{"formula": "cubic NaRh3Be", "sg": "Pm-3m", "case": "neutral Na-site vacancy (VNa), Na-rich conditions", "xc": "ML-r2SCAN meta-GGA", "E_f [eV]": 1.44}
{"formula": "orthorhombic Fe4Ga3", "sg": "Pnma", "case": "neutral Fe-site vacancy (VFe), Fe-rich conditions", "xc": "ML-r2SCAN meta-GGA", "E_f [eV]": 0.71}
{"formula": "trigonal Zr15WN16", "sg": "P-3m1", "case": "neutral N-site vacancy (VN), N-rich conditions", "xc": "ML-r2SCAN meta-GGA", "E_f [eV]": 1.50}
{"formula": "monoclinic NaMgGaTe3", "sg": "Cm", "case": "neutral Na-site vacancy (VNa), Na-rich conditions", "xc": "ML-r2SCAN meta-GGA", "E_f [eV]": 2.28}